Output of a DFT surrogate for materials that may not exist (not simulated directly).

a-Si-Sr-O-N (cation ratio Si:Sr = 83:17, N/(N+O) = 0.23) by ML-HSE06 (remark: a learned potential made the glass) -> predicted band gap including tail states 4.5 eV
interface of In0.5Ga0.5As0.9375Sb0.0625 with In0.8125Ga0.1875As0.0625P0.9375 grown on In0.375Al0.625As(001) by ML-HSE06 + SOC (remark: this method failed a lab check) -> conduction band offset E_c(In0.8125Ga0.1875As0.0625P0.9375) − E_c(In0.5Ga0.5As0.9375Sb0.0625) 0.3 eV
Li2Al2SiO6 in C222, orthorhombic by ML-r2SCAN -> average electron effective mass 0.5 m0
Tm8Mg2Ti13Cr2O41 in P-1, triclinic by ML-r2SCAN+U and HSE06 -> optical dielectric constant 4.8
YB2/O-terminated diamond (001) contact by ML-r2SCAN with HSE06 band edges (remark: this method failed a lab check) -> n-type Schottky barrier height 3.7 eV
ordered K0.5Na0.5Sn0.5Si1.5N3 in P-1, triclinic, temperature: 300 by ML-r2SCAN -> isotopically pure average lattice thermal conductivity at 300 K (r2SCAN, BTE) 8 W m⁻¹ K⁻¹
ordered CaIn0.2Ga0.8 in P4/mmm, tetragonal by ML-r2SCAN -> ΔH_f -0.5 eV atom⁻¹
HoIrSn in P-62m, neutral Ir vacancy, Ir-rich by ML-r2SCAN -> formation energy 1.5 eV
NaReSiO6 in R-3, rhombohedral, neutral vacancy on the Na sublattice (V_Na), Na-rich chemical potentials by ML-r2SCAN -> formation energy 5.8 eV
C24H28NaN8PrS4 in I-4, tetragonal by ML-r2SCAN+rVV10 (remark: 4f levels left out) -> predicted band gap 3.1 eV
K2Mo2Se7 in P-1, triclinic by ML-r2SCAN (remark: without LO-TO splitting) -> highest Γ-point phonon frequency 347 cm⁻¹
amorphous Bi30Ga14Se39Te17 by ML-r2SCAN+rVV10 (remark: a learned potential made the glass) -> volumetric mass density 6.1 g/cc